However they are worded, all statements below give machine-learned estimates of the named method's results, not calculations or measurements. Some random noise has been added.

Result for a defect pair of titanium in an interstitial position and a silicon dopant on a boron site (Ti(i)–Si(B)) in cubic BAs (F-43m, No. 216), ML-HSE06 level, pairing energy for neutral pair from neutral constituents (> 0 is attractive): 0.55 eV.
Note that the ML-HSE06 association energy (neutral defects, isolated defects minus complex) for bismuth incorporated on the oxygen sublattice adjacent to sodium incorporated on the yttrium sublattice in C-type Y2O3 is 3.19 eV.
Our ML-HSE06 estimate of the neutral-pair binding energy for the nearest-neighbour configuration of the chromium adatom and a single fluorine atom replacing S in monolayer WS₂ is about 2.7 eV.
For the C–Te complex (C(O)–Te(O)) in sinoite (disilicon dinitride oxide), the E_bind for neutral pair from neutral constituents (positive = bound) expected from ML-HSE06 is 0.9 eV.
For reference, the ML-HSE06 E_bind (neutral defects, energy released on pairing) for the V(P)–Ge(In) pair in zinc blende InP is 0.88 eV.
For P on Ga's site next to Se on O's site in β-Ga2O3 (C2/m), ML-HSE06 gives the complex binding energy (positive = bound) for neutral pair from neutral constituents as about -0.82 eV.
Next is a phosphorus dopant on an oxygen site neighboring a silicon dopant on an oxygen site in wurtzite beryllium oxide (P63mc), where ML-HSE06 puts the binding energy Eb for neutral pair from neutral constituents (> 0 is attractive) at 3.6 eV.
System: a Cr interstitial paired with Ag incorporated on the Si sublattice in zircon-type ZrSiO4; functional: ML-HSE06; binding energy (neutral pair from neutral constituents, positive = bound): 7.3 eV.
ML-HSE06 E_bind (neutral pair from neutral constituents, > 0 is attractive) for a vacancy–copper defect pair (V_Hf–Cu_Si) in zircon-type hafnium orthosilicate: 0.6 eV.
Within the ML-HSE06 approximation, the binding energy (separated minus paired, all defects neutral) for a complex of an added fluorine atom on top of the layer and hydrogen occupying one Se site at nearest-neighbour separation in monolayer MoSe₂ takes the value 2.7 eV.
Note on Bi on O's site next to interstitial Sc in hexagonal La2O3 (P-3m1): pair binding energy (neutral defects, > 0 is attractive) with ML-HSE06 is 3.72 eV.
ML-HSE06 predicts the binding energy of the complex (neutral defects, positive if bound) for a ruthenium–chlorine defect pair (Ru_Ga–Cl_As) in zinc-blende GaAs to be 0.54 eV.
The ML-HSE06 result for the pairing energy (neutral defects, energy released on pairing) of a vacancy of P next to interstitial Ni in zinc-blende GaP (F-43m) is about 2.3 eV.
